These calculated values have been blurred a little, so none is exact

| Compound | Symmetry | System | Theory | Remark | Result |
|---|---|---|---|---|---|
| periclase (MgO) | - | substitutional Ti impurity at the Mg site paired with an O-site vacancy (Ti_Mg–V_O) | approximate HSE06 | - | pair binding energy (> 0 is attractive) for neutral pair from neutral constituents 0.45 eV |
| α-Al2O3 | R-3c | Hf on Al's site next to interstitial O | approximate HSE06 | the host may rearrange around Hf_Al–O_i(-2) | pair binding energy (> 0 is attractive) for Hf_Al (q = 0) + O_i (q = -2) → (Hf_Al-O_i) (q = -2) 1.21 eV |
| cubic In2 O3 | Ia-3, #206 | Fe hopping between interstitial positions, bixbyite, q = +3, unpaired electrons: 5 | approximate r2SCAN | - | 3D migration energy barrier E_m 1.15 eV |
| baddeleyite-type HfO2 | - | substitutional N impurity at the O site paired with a substitutional N impurity at the O site (N_O–N_O) | approximate HSE06 | - | pair binding energy (> 0 is attractive) for N_O (q = +2) + N_O (q = +2) → (N_O-N_O) (q = +4) 3.33 eV |
| YOF | R-3m | Zr migration by the interstitial mechanism, rhombohedral, charge +2, unpaired electrons: 2 | approximate HSE06 | In r2SCAN the search met a form with two or more host atoms on other elements' sites, 4.4 eV under the path's top; If the spin changes on the way, to 0 unpaired electrons, the barrier in r2SCAN could be as low as 4.44 eV; If the spin changes on the way, to 0 unpaired electrons, the barrier in HSE06 could be as low as 4.43 eV | migration energy in the (0 0 1) plane 5.17 eV |
| C | Fd-3m | As on C's site next to Sn on C's site | approximate HSE06 | As_C–Sn_C(0) may not be converged; As_C–Sn_C(-1) may not be converged; at or just beyond a band edge in HSE06 | acceptor ionization energy (0/-) 5.58 eV |
| α-quartz SiO2 | - | substitutional B impurity at the Si site paired with F in an interstitial position (B_Si–F_i) | approximate HSE06 | B_Si–F_i can rearrange into a lower defect; F_i can rearrange into a lower defect | pair binding energy (> 0 is attractive) for B_Si (q = -1) + F_i (q = 0) → (B_Si-F_i) (q = -1) 1.06 eV |
| wurtzite GaN | P63mc, #186 | substitutional B impurity at the Ga site paired with a substitutional Ge impurity at the Ga site (B_Ga–Ge_Ga) | approximate HSE06 | - | pair binding energy (> 0 is attractive) for Fermi level in the middle of the gap -0.08 eV |